{"compound": "Rb₂TlYO₄", "space_group": "P2/m", "method": "ML-r²SCAN", "mean electron mass [electron masses]": 0.43}